Surrogate-model predictions

Compound	Method	Remark	Ideal work of separation [J/m2]
film of In (001) on BiO2 (11-1)	ML-predicted r²SCAN+rVV10	this method failed a lab check: work of separation	2.2
film of BaAgSb (11-20) on CaBr2 (110)	ML-predicted r²SCAN+rVV10	-	0.4
film of TaC (100) on TiRu (111)	ML-predicted r²SCAN+rVV10	-	3.4
Pnma BaCl2(001) on Cmc21 Si2N2O(110)	ML-predicted r²SCAN+rVV10	-	0.7
film of Co2Si (100) on HfC (100)	ML-predicted r²SCAN+rVV10	-	4.1
film of CsAgO (110) on CuBSe2 (101)	ML-predicted r²SCAN+rVV10	-	0.7
film of YbIn (111) on Nb (111)	ML-predicted r²SCAN+rVV10	-	2.8
film of NbO (100) on Cs (100)	ML-predicted r²SCAN+rVV10	-	1.3
Cu3Au (111)–LaAlO3 (11−20) (rhombohedral perovskite type) interface	ML-predicted r²SCAN+rVV10	this method failed a lab check: a work of adhesion's change between two substrates	1.1
Pbcn W2C(101) on I4/mmm Th2N2Te(101)	ML-predicted r²SCAN+rVV10	this method failed a lab check: work of separation	2.4
Pm-3m BaMoO3(100) on F-43m NbRuSb(100)	ML-predicted r²SCAN+rVV10	this method failed a lab check: work of separation	1.7
film of Os (10-10) on YCuS2 (100)	ML-predicted r²SCAN+rVV10	this method failed a lab check: work of separation	1.8
film of Pd7Se4 (110) on CoB (001)	ML-predicted r²SCAN+rVV10	-	3.2
film of PtSe2 (0001) on Nb3B2 (100)	ML-predicted r²SCAN+rVV10	-	2
film of W2B (101) on ZnGa2Se4 (100)	ML-predicted r²SCAN+rVV10	this method failed a lab check: work of separation	1.9
film of ZrN (100) on CuSe2 (101)	ML-predicted r²SCAN+rVV10	-	2.2
film of CaCl2 (110) on La2O2Te (103)	ML-predicted r²SCAN+rVV10	-	0.7
P-3m1 Ta2C(0001) on I4/mmm Pt2Si(101)	ML-predicted r²SCAN+rVV10	-	4.2
film of YbSi2 (10-11) on ScF3 (110)	ML-predicted r²SCAN+rVV10	this method failed a lab check: work of separation	1
film of Pm (0001) on CaCO3 (0001)	ML-predicted r²SCAN+rVV10	this method failed a lab check: work of separation	1.1
film of ScPt3 (111) on Zr (10-11)	ML-predicted r²SCAN+rVV10	-	4.4
film of YZn (110) on CuBSe2 (101)	ML-predicted r²SCAN+rVV10	this method failed a lab check: work of separation	2.1
film of V (100) on TiSi2 (010) [Fddd]	ML-predicted r²SCAN+rVV10	-	3.9
film of BaCO3 (001) on KLaTe2 (11-20)	ML-predicted r²SCAN+rVV10	-	0.5